Values estimated by a neural network for known or invented materials.

YRhAgAu (space group Pmmm) / ML-DFT (r2SCAN) / bulk modulus K: 129 GPa